These calculated values have been blurred a little, so none is exact

A single O vacancy next to a single Lu atom replacing Hf in monoclinic HfO2 (P21/c) was studied in approximate HSE06, where its association energy for Lu_Hf(-1) + v_O(0) → Lu_Hf–v_O(-1) equals 0.16 eV.